Formula & Space group & Case & Method & Remark & Result \\
\hline
CsNaLu2S4 & Cmcm & - & ML-r²SCAN+rVV10 & - & bulk modulus B_0 51.4 GPa \\
3C-SiC(100) with a Nb3In overlayer & - & - & ML-r²SCAN with HSE06 band edges & this method failed a lab check & Schottky barrier Φ_n 0.38 eV \\
Bi2MoO6(110)/KSmS2(0001) & - & - & ML-r²SCAN+rVV10 with HSE06 band edges & 4f levels left out & barrier height for holes going from Bi2MoO6 to KSmS2 -1.64 eV \\
Ra2CuAgAs2 & P31m & neutral Vac_Ag, Ag-rich growth conditions & ML-r²SCAN+rVV10 & - & energy of formation 0.11 eV \\
a-B0.8Ca0.2O1.4/Ge7Sn & - & - & ML-r²SCAN with hybrid band edges & a learned potential made the glass; this method failed a lab check & conduction band offset (barrier for electrons) 4.40 eV \\
ScAgAl2 & F-43m & - & ML-r²SCAN & - & estimated bandgap energy 0.00 eV \\
Fm-3m ThO2(111) on F-43m BeTe(110) & - & - & ML-r²SCAN+rVV10 with HSE06 band edges & - & barrier height for holes going from ThO2 to BeTe -3.15 eV \\
K4TiSiF12 & I4122 & - & ML-r²SCAN & - & shear modulus of elasticity 14.1 GPa \\